Machine-learning estimates for possibly hypothetical materials (not calculations).

| Formula | Space group | System | Theory | Cutoff frequency for 90% of the phonon heat transport [cm^-1] |
|---|---|---|---|---|
| TlCrGaSO8 | No. 42 | 300 K | ML-r²SCAN | 419 |
| LiZnAlF6 | No. 163 | 300 K | ML-r²SCAN | 183 |